* tetragonal LaCeCo2Ni2Ag10 (space group P4/mmm, tetragonal): ML-r²SCAN bulk modulus 98 GPa